| compound | method | remark | result |
|---|---|---|---|
| Fm-3m MgS(100) on I-42d CuInS2(101) | ML-r²SCAN+rVV10 with HSE06 band edges | - | valence band offset E$_v$(MgS) − E$_v$(CuInS$_2$) -0.88 eV |
| F-43m ZnTe(110) on R-3m Cs2O(10-14) | ML-r²SCAN+rVV10 with HSE06 band edges | - | valence band offset E$_v$(ZnTe) − E$_v$(Cs$_2$O) -0.66 eV |
| ThSe$_2$(100) (Pnma)/SnO$_2$(100) (P4$_2$/mnm) interface | ML-r²SCAN+rVV10 with HSE06 band edges | - | valence band offset E$_v$(ThSe$_2$) − E$_v$(SnO$_2$) 2.86 eV |
| Bi$_2$O$_2$Se(112) (I4/mmm)/Si$_2$CN$_4$(100) (Aea2) interface | ML-r²SCAN+rVV10 with HSE06 band edges | - | valence band offset E$_v$(Bi$_2$O$_2$Se) − E$_v$(Si$_2$CN$_4$) 0.90 eV |
| Ba$_4$Sb$_2$O(001) (I4/mmm)/GeAsSe(001) (Pnna) interface | ML-r²SCAN+rVV10 with HSE06 band edges | - | valence band offset E$_v$(Ba$_4$Sb$_2$O) − E$_v$(GeAsSe) 1.79 eV |
| ZnSnAs$_2$(110) (I$\bar{4}$2d)/Ag$_2$ZnSnS$_4$(001) (I$\bar{4}$2m) interface | ML-r²SCAN+rVV10 with HSE06 band edges | - | valence band offset E$_v$(ZnSnAs$_2$) − E$_v$(Ag$_2$ZnSnS$_4$) 0.39 eV |
| As$_2$SO$_6$(001) (P2$_1$2$_1$2)/BeSe(100) (F$\bar{4}$3m) interface | ML-r²SCAN+rVV10 with HSE06 band edges | - | valence band offset E$_v$(As$_2$SO$_6$) − E$_v$(BeSe) -3.03 eV |
| OsAs$_2$(101) (Pnnm)/InP(110) (F$\bar{4}$3m) interface | ML-r²SCAN+rVV10 with HSE06 band edges | - | valence band offset E$_v$(OsAs$_2$) − E$_v$(InP) 0.51 eV |
| NdBO$_3$(101) (Pnma)/SnO$_2$(100) (P4$_2$/mnm) interface | ML-r²SCAN+rVV10 with HSE06 band edges | 4f levels left out | valence band offset E$_v$(NdBO$_3$) − E$_v$(SnO$_2$) 1.12 eV |
| ZrS$_3$(001) (P2$_1$/m)/CsF(100) (Fm$\bar{3}$m) interface | ML-r²SCAN+rVV10 with HSE06 band edges | - | valence band offset E$_v$(ZrS$_3$) − E$_v$(CsF) 0.47 eV |
| Ca$_3$SnO(100) (Pm$\bar{3}$m)/CdTe(100) (F$\bar{4}$3m) interface | ML-r²SCAN+rVV10 with HSE06 band edges | - | valence band offset E$_v$(Ca$_3$SnO) − E$_v$(CdTe) 1.98 eV |
| KI(100) (Fm$\bar{3}$m)/ZnF$_2$(110) (P4$_2$/mnm) interface | ML-r²SCAN+rVV10 with HSE06 band edges | - | valence band offset E$_v$(KI) − E$_v$(ZnF$_2$) 3.15 eV |